At the ML-r2SCAN+rVV10 with HSE06 band edges level, tetragonal MgF2(110) on a rhombohedral Sb2TeSe2(0001) substrate shows a valence band step from the substrate to the film of -6.3 eV.
At the ML-r2SCAN+rVV10 level, RbAuS3 in C2/c shows a CBM effective mass of 0.8 m₀.
At the ML-r2SCAN and r2SCAN+rVV10 level, cubic Ac4SiS8 in F-43m, #216 shows a static dielectric constant ε_0 of 12.
At the ML-r2SCAN+rVV10 level, tetragonal AuFeSe2(101) in I-42d, #122 shows a γ_surf of 0.5 J m-2.
According to ML-DFT-PBEsol, the (100) surface of CdBeSe2 in Pna21 has a valence band maximum below the vacuum level of 6.1 eV.
At the ML-r2SCAN+rVV10 with HSE06 band edges level, Co(0001) on top of HfGeO4(001) shows a Schottky barrier height for electrons of 2.1 eV.
According to ML-DFT-r2SCAN, triclinic Sr2Ca2SiGeO8 in P1, #1 has an α_V/3 at 300 K of 11 10⁻⁶/K.
According to ML-DFT-r2SCAN, trigonal NiMnTeO6(11-23) in P312, #149 has an adsorption energy of NH3 calculated with the r²SCAN functional of -1.7 eV.
According to ML-r2SCAN+rVV10, monoclinic Ca2InBiSb in P2_1/m, #11 has a formation enthalpy of -0.8 eV atom⁻¹.
According to ML-r2SCAN+rVV10 with HSE06 band edges, ML Bi2Se3/graphite (remark: this method failed a lab check) has a Schottky barrier height for electrons of -0.6 eV.
At the ML-r2SCAN+rVV10 level, face-centered cubic Au(100)/cubic VFeSb(100) (remark: this method failed a lab check) shows an ideal work of separation of 2.5 J m-2.
At the ML-r2SCAN+rVV10 level, TiAl(101) on top of polar orthorhombic hafnia-type HfO2(110) (remark: this method failed a lab check) shows an ideal work of separation of 2.0 J m-2.